HfCo4N5 (space group I4/m), (001) surface
functional: ML-r²SCAN
E<sub>vac</sub> − E<sub>F</sub>: 4.2 eV